amorphous As21Ga15S53Se11 / ML-r2SCAN+D3 (remark: a learned potential made the glass) / formation energy: -0.25 eV/atom
Ba0.8Be0.2O/AlGaAs2 / ML-r2SCAN with hybrid band edges (remark: a learned potential made the glass; this method failed a lab check) / electron barrier: 0.65 eV
Os3Ti3SiP2 (space group #189), (20-21) face / ML-r²SCAN / surface energy: 2.15 J/m2
C3H10ClNO3 (space group #19) / ML-r2SCAN+rVV10 / energy of formation: -0.60 eV/atom
Ti3Ta8C7 (space group P1) / ML-PBEsol / shear modulus: 157 GPa
R-3c LaAlO3(11-20) on P4/nbm BaAl2Te4(100) / ML-r2SCAN+rVV10 with HSE06 band edges / valence offset (film less substrate): -2.11 eV
calcium dihydrogen pyrophosphate (CaH2P2O7) (space group #15), C-for-O substitution (CO) / ML-r2SCAN with HSE06 band edges (remark: further charges may be stable) / transition level above valence band (0/-1): 3.27 eV
dichromium carbide (Cr2C) (space group #164) / ML-r2SCAN, quasi-harmonic to first order / mean linear thermal expansion at 300 K by r2SCAN: 7.7 10⁻⁶/K
RuCo2Ta (space group #123), (112) face / ML-r²SCAN / work function: 4.60 eV
Zr4SiC2 (space group #63), (023) face / ML-r²SCAN / work function: 3.45 eV
SnCsBO3 (space group #198) / ML-PBEsol+U / electronic permittivity: 3.31
amorphous Mg15.9Al13.1Si11.8O59.2 / ML-r²SCAN (remark: a learned potential made the glass) / static dielectric constant: 7.6
In0.5Ga0.5As/In0.6875Al0.3125P on GaAs(110) / ML-HSE06 + spin-orbit coupling (remark: this method failed a lab check) / hole barrier from the first layer into the second: 0.73 eV
PbS (111)/cubic C (100) heterojunction / ML-r2SCAN+rVV10 with HSE06 band edges / valence offset (film less substrate): 1.33 eV
Ru5GeAl4 (space group #123) / ML-r²SCAN / plasma frequency: 6.86 eV
V2Sc4O11 (space group #2), vanadium on the Sc site / ML-HSE06 (remark: further charges may be stable) / transition level above valence band (+1/0): 2.52 eV
SnHfAs (space group #62), (210) face / ML-r²SCAN / work function: 4.25 eV
InKGeO4 (space group #146) / ML-r²SCAN / shear modulus: 17.3 GPa
BiAl8Zn8As7S8 (space group #8), Si-for-Al substitution (SiAl) / ML-HSE06 (remark: further charges may be stable) / transition level above valence band (0/-1): 1.86 eV
Ti4Be3N6 (space group #160), neutral missing N atom (VN), N-rich / ML-r²SCAN / defect formation energy: 3.30 eV
AlHfCuB6 (space group #183) / ML-r²SCAN / phonon-limited resistivity at 300 K: 14.5 μΩ cm
Fe5WP3 (space group #38) / ML-r²SCAN / bulk modulus: 180 GPa
Mo2BiAgO8 (space group #82) / ML-r²SCAN / hole mass: 4.0 m_e
Cu3WO5 (space group P1) / ML-r2SCAN+U / shear modulus: 30.9 GPa
GaAsSb (Sb fraction 0.6875)/InAs heterostructure grown on In0.5625Al0.4375As0.3125P0.6875(001) / ML-HSE06 + spin-orbit coupling (remark: this method failed a lab check) / electron barrier from the first layer into the second: -0.82 eV
MgTm6S8 (space group #225), (210) face / ML-RPBE / adsorption energy of O by RPBE: -1.12 eV
4H-SiC (000-1)/VPd3 interface / ML-r²SCAN / interface energy: 0.88 J/m²
amorphous As15Si17Ho13S55 / ML-r2SCAN+D3 (remark: a learned potential made the glass) / formation energy: -0.77 eV/atom
Hg0.5625Zn0.125Mg0.3125Se0.625Te0.375/InAs heterostructure grown on InAs(001) / ML-HSE06 + spin-orbit coupling (remark: this method failed a lab check) / hole barrier from the first layer into the second: -0.20 eV
PdSrSe2 (space group #141), neutral missing Se atom (VSe), Se-rich / ML-r2SCAN+rVV10 / defect formation energy: 2.53 eV
Y0.5Bi0.5ScO3/Sr0.5Pb0.5ZrO3 heterostructure grown on NdGaO3(001) / an ML model of a dielectric-dependent hybrid + spin-orbit coupling (remark: this method failed a lab check) / hole barrier from the first layer into the second: 0.03 eV
InMg2AgTe4 (space group #121), missing In atom (VIn), at the chemical potential limit most favorable to the defect / ML-r2SCAN+rVV10 with HSE06 band edges (remark: further charges may be stable) / formation energy with Fermi level in mid gap: 2.30 eV